Estimated by a model fitted to DFT

ML-predicted DFT-HSE06 gives the (S_{C} + Ta_{Si}) complex in 4H-silicon carbide an association energy (S_{C}• + Ta_{Si}× → (S_{C}–Ta_{Si})•, positive if bound) of 1.78 eV.
ML-DFT-HSE06 predicts that a defect pair of As replacing O and an interstitial vanadium atom in α-quartz silicon dioxide (space group P3₂21, no. 154) has an association energy (As_{O}× + vanadiumᵢ• → (As_{O}–vanadiumᵢ)•, positive if bound) of 2.81 eV.